crystal & theory & remark & result \\
\hline
Ga$_{0.1}$As$_{0.25}$Sb$_{0.09}$Se$_{0.56}$ glass & ML-HSE06 & a learned potential made the glass & predicted band gap excluding tail states 2.04 eV \\
As$_{0.46}$Sb$_{0.04}$S$_{0.5}$ glass & ML-r2SCAN+D3 & a learned potential made the glass & predicted band gap excluding tail states 1.87 eV \\
Ge$_{0.32}$Si$_{0.07}$Sb$_{0.12}$Te$_{0.16}$Se$_{0.33}$ glass & ML-HSE06 & a learned potential made the glass & predicted band gap excluding tail states 1.59 eV \\
Si$_{0.64}$Sc$_{0.36}$O$_{1.82}$ glass & ML-HSE06 & a learned potential made the glass & predicted E$_{g}$ (with band tails) 5.61 eV \\
SiScO$_{x}$N$_{y}$ glass (Si:Sc = 81:19, O:N = 88:12) & ML-r²SCAN & a learned potential made the glass & predicted E$_{g}$ (with band tails) 3.63 eV \\
amorphous As61Sb16Se23 & ML-HSE06 & a learned potential made the glass & predicted band gap excluding tail states 1.59 eV \\
amorphous Sb28Ge9Se50Te13 & ML-r2SCAN+D3 & a learned potential made the glass & predicted band gap excluding tail states 1.47 eV \\
amorphous Ge55Sr38Ti7 oxynitride with 35% N & ML-r²SCAN & a learned potential made the glass & predicted E$_{g}$ (with band tails) 2.67 eV \\
TaSiO$_{x}$N$_{y}$ glass (Ta:Si = 51:49, O:N = 81:19) & ML-HSE06 & a learned potential made the glass & predicted E$_{g}$ (with band tails) 3.59 eV \\
Sb$_{0.16}$Te$_{0.39}$Se$_{0.45}$ glass & ML-HSE06 & a learned potential made the glass & predicted band gap excluding tail states 1.28 eV \\
Ga$_{0.13}$As$_{0.2}$Te$_{0.11}$Se$_{0.56}$ glass & ML-HSE06 & a learned potential made the glass & predicted band gap excluding tail states 1.86 eV \\
SiAlTaO$_{x}$N$_{y}$ glass (Si:Al:Ta = 51:26:23, O:N = 63:37) & ML-r²SCAN & a learned potential made the glass & predicted E$_{g}$ (with band tails) 2.59 eV \\
La$_{0.48}$Si$_{0.3}$Al$_{0.22}$O$_{1.65}$ glass & ML-r²SCAN & a learned potential made the glass & predicted E$_{g}$ (with band tails) 4.40 eV \\
amorphous Ge37Sn14Se49 & ML-HSE06 & a learned potential made the glass & predicted band gap excluding tail states 1.75 eV \\
Y$_{0.52}$P$_{0.48}$O$_{1.98}$ glass & ML-HSE06 & a learned potential made the glass & predicted E$_{g}$ (with band tails) 5.77 eV \\
SiYScO$_{x}$N$_{y}$ glass (Si:Y:Sc = 73:20:7, O:N = 70:30) & ML-HSE06 & a learned potential made the glass & predicted E$_{g}$ (with band tails) 4.54 eV \\
amorphous Si57Al43 oxynitride with 11% N & ML-r²SCAN & a learned potential made the glass & predicted E$_{g}$ (with band tails) 3.91 eV \\
YTaSiO$_{x}$N$_{y}$ glass (Y:Ta:Si = 41:33:26, O:N = 60:40) & ML-r²SCAN & a learned potential made the glass & predicted E$_{g}$ (with band tails) 2.88 eV \\
Si$_{0.51}$Sr$_{0.37}$Sc$_{0.12}$O$_{1.57}$ glass & ML-r²SCAN & a learned potential made the glass & predicted E$_{g}$ (with band tails) 4.40 eV \\
amorphous Sc59Se28Al13 oxide & ML-r²SCAN & a learned potential made the glass & predicted E$_{g}$ (with band tails) 3.50 eV \\
Si$_{0.07}$Sb$_{0.28}$Te$_{0.49}$S$_{0.16}$ glass & ML-r2SCAN+D3 & a learned potential made the glass & predicted band gap excluding tail states 1.22 eV \\
Ge$_{0.24}$Si$_{0.09}$Sb$_{0.23}$Te$_{0.35}$Se$_{0.09}$ glass & ML-r2SCAN+D3 & a learned potential made the glass & predicted band gap excluding tail states 1.07 eV \\
melt-quenched amorphous Ge-Ta-Al-O-N (cation ratio Ge:Ta:Al = 81:12:7, N/(N+O) = 0.18) & ML-HSE06 & a learned potential made the glass & predicted E$_{g}$ (with band tails) 3.71 eV \\
amorphous Se66Mg34 oxide & ML-HSE06 & a learned potential made the glass & predicted E$_{g}$ (with band tails) 4.46 eV \\